Machine-learning estimates, not calculations

crystal; system; theory; binding energy of the +2 complex [eV]
monoclinic HfO2; single Cu interstitial and the Hf monovacancy on neighbouring sites; ML-predicted HSE06; 1.86